At the ML-r²SCAN level, ScSbO4 (space group P-1) shows an isotope-pure κ_ph at T = 300 K, averaged over directions (BTE, r2SCAN) of 11 W/(m K).

According to ML-r2SCAN+rVV10, CsP3O8 (space group P21/m) has an isotope-pure κ_ph at T = 300 K, averaged over directions (BTE, r2SCAN) of 1.2 W/(m K).

At the ML-r²SCAN level, TmOBr (space group P4/nmm) (at T = 300 K) shows a lattice thermal conductivity without isotope scattering of 6 W/(m K).

At the ML-r²SCAN level, SrZnAs2O7 (space group P21/c) (at 300 K) shows a lattice thermal conductivity without isotope scattering of 2.2 W/(m K).

At the ML-r²SCAN level, Na2InGaTe4 (space group I-4) shows an isotope-pure κ_ph at T = 300 K, averaged over directions (BTE, r2SCAN) of 0.7 W/(m K).

According to ML-r²SCAN, CaAl9TiO15(BO3) (space group P63/m) has an isotope-pure κ_ph at T = 300 K, averaged over directions (BTE, r2SCAN) of 7 W/(m K).

At the ML-r²SCAN level, In2Fe4O9 (space group C2/m) (temperature: 300) shows an isotope-pure κ_ph at T = 300 K, averaged over directions (BTE, r2SCAN) of 8 W/(m K).

According to ML-r²SCAN, K2AgBO3 (space group C2) (at T = 300 K) has a lattice thermal conductivity without isotope scattering of 1.0 W/(m K).

According to ML-r2SCAN+rVV10, In2ZnSiTe2P2 (space group Fmm2) has an isotope-pure κ_ph at T = 300 K, averaged over directions (BTE, r2SCAN) of 8 W/(m K).

At the ML-r2SCAN+rVV10 level, Y2ThGa4Te14Pb3 (space group P2/m) shows an isotope-pure κ_ph at T = 300 K, averaged over directions (BTE, r2SCAN) of 0.6 W/(m K).

At the ML-r²SCAN level, LaCu2O4 (space group C2/c) (at T = 300 K) shows a lattice thermal conductivity without isotope scattering of 12 W/(m K).

At the ML-r²SCAN level, Fe4Zr3O12 (space group C2/m) (temperature: 300) shows an isotope-pure κ_ph at T = 300 K, averaged over directions (BTE, r2SCAN) of 5 W/(m K).